an ML model of a learned potential gives a-Ge₂₂Ga₁₀S₆₂Se₆ a volumetric mass density of 2.8 g/cm3.
ML-r2SCAN meta-GGA predicts that GaLa on amorphous SiO2 (remark: a learned potential made the glass; this method failed a lab check) has an effective work function of 3.1 eV.
ML-r2SCAN meta-GGA gives Co₆Na₂Ru₆Sb₇ in Pn3̄, cubic a shear modulus of 59 GPa.
ML-r²SCAN+rVV10 predicts that Cd₂Cs₃S₆V in C2/c, monoclinic (temperature: 300) has an average LTC at 300 K excluding isotope scattering, from r2SCAN Boltzmann transport calculations of 0.3 W/(m·K).
ML-r²SCAN+rVV10 predicts that AuGaS₂ in P4̄2₁m, tetragonal has an effective mass of electrons of 0.4 m_e.
ML-r²SCAN+rVV10 predicts that C₂₀H₂₀CoN₂O₈ in P3̄m1, trigonal has a ΔH_f of -0.4 eV/atom.
ML-r²SCAN+D3 predicts that a-S₂₅Ge₁₄Te₆₁ (remark: a learned potential made the glass) has a predicted E_gap (excl. tail states) of 1.1 eV.
an ML model of the study of a defect (r²SCAN, against HSE06's band edges) gives copper-site manganese in CuPRb₂ in Pnma, orthorhombic (remark: further charges may be stable) an E_f(defect) at E_F = (E_V + E_C)/2 for the most favorable chemical potentials of 1.0 eV.
ML-HSEsol gives BeCrEr₃S₇ in P4̄2₁c, tetragonal a ΔH_f of -1.8 eV/atom.
ML-r2SCAN meta-GGA predicts that the (110) surface of Zr2SiN4 in Cmce (from the bulk band edges) has a valence band maximum below the vacuum level of 5.1 eV.
ML-HSE06 hybrid DFT predicts that GaIrO₆Sr in P1, triclinic has a predicted E_gap of 1.3 eV.
ML-HSE06 + SOC predicts that the In₀.₁₂₅Al₀.₇₅Ga₀.₁₂₅As/MgTe₀.₂₅S₀.₇₅ interface on a (001) GaAs substrate (remark: this method failed a lab check) has a valence band step from MgS₀.₇₅Te₀.₂₅ to In₀.₁₂₅Al₀.₇₅Ga₀.₁₂₅As of 0.9 eV.
an ML model of a dielectric-dependent hybrid + SOC gives the Pb₀.₅Ba₀.₅TiO₃/PbTi₀.₇₅Hf₀.₂₅O₃ interface on a (001) SrTiO₃ substrate (remark: this method failed a lab check) a conduction band step from Ba₀.₅Pb₀.₅TiO₃ to PbHf₀.₂₅Ti₀.₇₅O₃ of 0.0 eV.
ML-r²SCAN and HSE06 predicts that K4MgCrMo2O12 in P-3 has a static dielectric constant of 8.
ML-r2SCAN meta-GGA gives a NiSi₂/AlGaN₂ (0001) Schottky contact an interface energy of 1.2 J m-2.
ML-r2SCAN meta-GGA gives amorphous Ni73Ta15B12 (remark: a learned potential made the glass) a volumetric mass density of 10.7 g/cm3.
ML-HSE06 + SOC gives the Ga₀.₈₁₂₅In₀.₁₈₇₅As/Ga₀.₁₈₇₅Al₀.₈₁₂₅As interface on a (110) Ge substrate (remark: this method failed a lab check) a conduction band step from In₀.₁₈₇₅Ga₀.₈₁₂₅As to Al₀.₈₁₂₅Ga₀.₁₈₇₅As of 0.3 eV.
ML-r2SCAN meta-GGA gives the (001) facet of O₁₀P₂Zn₅ in P1̄, triclinic (from the bulk band edges) a valence band maximum below the vacuum level of 7.3 eV.
an ML model of the study of adsorption in HSE06 (starting from r²SCAN+rVV10's structures) gives the (110) facet of Pd₅₁Si₁₂Ta₂ in Pmn2₁, orthorhombic a CO adsorption energy (HSE06) of -1.5 eV.
ML-r²SCAN and r²SCAN+rVV10 predicts that Ga₂Mo₆Se₈Te₇ in Pmc2₁, orthorhombic has a static dielectric constant of 13.
ML-r²SCAN+rVV10 predicts that La3CuSb2PtO10 in P1 has a hole effective mass m_h* of 4 m_e.
ML-r²SCAN and HSE06 predicts that O₆SrTeZr in P312, trigonal has a static dielectric constant of 11.
ML-r²SCAN+rVV10 gives a-Si₂₅Ge₂₀S₅₅ (remark: a learned potential made the glass) an E-modulus of 20 GPa.
ML-r2SCAN meta-GGA gives Fe₃Tc in P6̄m2, hexagonal a ΔH_f of 0.2 eV/atom.
ML-r2SCAN meta-GGA gives a dilute Ru dopant in Ni (nickel) in Fm3̄m, cubic an enthalpy of dissolution of the solute from its elemental form of 0.5 eV.
ML-HSE06 hybrid DFT predicts that interstitial aluminum in AlAsO₆Si in Pnma, orthorhombic (remark: further charges may be stable) has a (+/0) level relative to the valence band maximum of 4.5 eV.
ML-DD-RSH-CAM predicts that Ir on V's site in Y3UV2O12 in P1 (remark: further charges may be stable) has a (+/0) level relative to the valence band maximum of 1.6 eV.
ML-r2SCAN meta-GGA gives La₃O₁₃PSnV₂ in C2, monoclinic a ΔH_f of -3.0 eV/atom.
ML-DD-RSH-CAM predicts that P on Zn's site in ZnSnP2 in I-42d (remark: further charges may be stable) has a (+/0) level relative to the valence band maximum of 1.2 eV.
ML-r2SCAN meta-GGA gives Te in the Pd matrix (T = 750 K) an intergranular segregation free energy of -0.5 eV.
ML-DFT (PBEsol) predicts that GeLiSc in Pnma, orthorhombic has an incompressibility of 71 GPa.
ML-r2SCAN meta-GGA gives a dilute Bi dopant in fcc cobalt an enthalpy of dissolution of the solute from its elemental form of 2.5 eV.